formula; symmetry; system; functional; remark; result
Mg2AlMoO6; P2_1/c, no. 14; (001) slab, from the bulk band edges; ML-r2SCAN+U; -; IP 4.5 eV
Be3Re gate on HfO2; -; -; ML-DFT-r2SCAN; a learned potential made the glass; unrelaxed interfacial separation energy per unit area 3.5 J/m^2
Ba5Sr10Pd3; P4/mmm, no. 123; -; ML-DFT-r2SCAN; -; Drude plasma energy ħΩ_p 1.6 eV
Li3Ag2AuRu6O12; C2/m, no. 12; -; ML-DFT-r2SCAN; -; predicted energy band gap 0.0 eV
VPtGa; P6_3/mmc, no. 194; -; ML-r2SCAN+rVV10; -; predicted energy band gap 0.0 eV
Fe15Ge4; I-43d, no. 220; -; ML-DFT-r2SCAN; -; compression modulus 157 GPa
Tl2Se; R-3m, no. 166; -; ML-DFT-r2SCAN; -; compression modulus 15 GPa
TaIr3 on InAlAs2(001); -; -; ML-r2SCAN with HSE06 band edges; this method failed a lab check; Schottky barrier height for electrons 0.6 eV
SiS2; Ibam, no. 72; (110) slab, from the bulk band edges; ML-DFT-HSE06; -; IP 6.9 eV
SrMn3O6; Cc, no. 9; -; ML-r2SCAN+U; -; hole effective mass 9 m0
Ca9Cu2Zn4O14; C2/m; (001) surface, from the bulk band edges; ML-DFT-r2SCAN; -; IP 4.7 eV
YB4; Pnnm, no. 58; (101) slab; ML-DFT-r2SCAN; -; electron work function 3.7 eV